A fitted model's guesses (not first-principles results).

1. orthorhombic CaGa₂O₄ [Pna2₁], Li_Ca center: ML-DFT-HSE06 (remark: further charges may be stable) acceptor ionization energy (0/−) 1.10 eV
2. K(110)/BeO(101̄0) interface: ML-r2SCAN+rVV10 with HSE06 band edges ΦBn 3.49 eV